Machine-learning estimates for materials that may not exist (not first-principles results)

1. K3MoO3F3 in R3: ML-r2SCAN meta-GGA static dielectric constant 6.6
2. Be3Cd2TeAs8 in R3, #146: ML-r2SCAN meta-GGA static dielectric constant 12.7
3. FeRhTeO6 in Aea2, #41: ML-HSE06 hybrid DFT static dielectric constant 14.0
4. ScCuTePdO6 in C2/m, #12: ML-r2SCAN meta-GGA static dielectric constant 12.8
5. NaCd2AlTe4 in Pmn2_1, #31: ML-r2SCAN+rVV10 static dielectric constant 8.9
6. Cs2UCl6 in P-3m1, #164: ML-r2SCAN+U and HSE06 static dielectric constant 6.7
7. Mn3TiTe4 in P-43m, #215: ML-r2SCAN meta-GGA static dielectric constant 9.6
8. Al2GeO5 in P-1: ML-r2SCAN+U and HSE06 static dielectric constant 8.4